# Machine-learning estimates for possibly hypothetical materials

Task: estimate the ML-DFT (r2SCAN) result for glassy La0.69Al0.23Hf0.08O1.258N0.188 (remark: a learned potential made the glass).
Answer: static dielectric constant ε0 23.0

Task: estimate the ML-DFT (r2SCAN) result for glassy 50.5Y2O3-29.7Al2O3-19.8HfO2 (mol%) (remark: a learned potential made the glass).
Answer: static dielectric constant ε0 15.7

Task: estimate the ML-DFT (r2SCAN) result for glassy 21.2In2O3-38.8SnO2-30.3ZnO-9.7GeO2 (mol%) (remark: a learned potential made the glass).
Answer: static dielectric constant ε0 14.8

Task: estimate the ML-DFT (r2SCAN) result for amorphous Si70La15Y15 oxynitride with 71% N (remark: a learned potential made the glass).
Answer: static dielectric constant ε0 13.2

Q: What does ML-DFT (r2SCAN) give for glassy Ba30S44Te26 (remark: a learned potential made the glass)?
A: The static dielectric constant ε0 is 17.7.

Task: estimate the ML-DFT (r2SCAN) result for glassy Te0.87Zr0.13O1.15N0.567 (remark: a learned potential made the glass).
Answer: static dielectric constant ε0 21.9

Task: estimate the ML-DFT (r2SCAN) result for glassy 56.2Al2O3-21.9TiO2-21.9SiO2 (mol%) (remark: a learned potential made the glass).
Answer: static dielectric constant ε0 9.4

Q: What does ML-DFT (r2SCAN) give for glassy 37.9MgO-36.9TiO2-22.6HfO2-2.6Ta2O5 (mol%) (remark: a learned potential made the glass)?
A: The static dielectric constant ε0 is 19.5.

Q: What does ML-DFT (r2SCAN) give for amorphous Sn49In29Ge14Zn8 oxide (remark: a learned potential made the glass)?
A: The static dielectric constant ε0 is 14.4.

Task: estimate the ML-DFT (r2SCAN) result for amorphous Zn59Sn22Ga11Si8 oxide (remark: a learned potential made the glass).
Answer: static dielectric constant ε0 12.8

Q: What does ML-DFT (r2SCAN) give for glassy Si33B67 (density 2.608 g/cm³) (remark: a learned potential made the glass)?
A: The static dielectric constant ε0 is 21.8.

Q: What does ML-DFT (r2SCAN) give for amorphous Ta60Mo24Ti16 oxide (remark: a learned potential made the glass)?
A: The static dielectric constant ε0 is 19.3.

Q: What does ML-DFT (r2SCAN) give for amorphous Zr87P13 oxide (remark: a learned potential made the glass)?
A: The static dielectric constant ε0 is 20.2.

Task: estimate the ML-DFT (r2SCAN) result for amorphous Hf78Al22 oxynitride with 6% N (remark: a learned potential made the glass).
Answer: static dielectric constant ε0 17.8

Task: estimate the ML-DFT (r2SCAN) result for glassy 77.5HfO2-15.6Lu2O3-6.9ZrO2 (mol%) (remark: a learned potential made the glass).
Answer: static dielectric constant ε0 18.2

Task: estimate the ML-DFT (r2SCAN) result for glassy 54.9ZrO2-41.5TiO2-3.6Bi2O3 (mol%) (remark: a learned potential made the glass).
Answer: static dielectric constant ε0 26.3